Surrogate-model predictions for real and hypothetical materials (not first-principles results):

Sc₅BSe₄ in #87 was studied in ML-DFT (r2SCAN), where its ΔH_f equals -1.60 eV atom⁻¹.